Q: What does ML-r2SCAN+rVV10 give for tetragonal CoPt (101) on an orthorhombic MoO3 (100) substrate (remark: this method failed a lab check)?
A: The work of separation is 1.08 J/m².

Q: What does ML-r2SCAN+rVV10 give for Pm-3m FeRh(110) on R-3m RbSmSe2(10-14) (remark: this method failed a lab check)?
A: The work of separation is 1.26 J/m².

Task: estimate the ML-r2SCAN+rVV10 result for anti-K2NiF4-type Ca4Bi2O (001) on a cubic ThO2 (110) substrate (remark: this method failed a lab check).
Answer: work of separation 1.03 J/m²

Task: estimate the ML-r2SCAN+rVV10 result for cubic BaNbO3 (100) on a β-Li3Sb (100) substrate (remark: this method failed a lab check).
Answer: work of separation 1.62 J/m²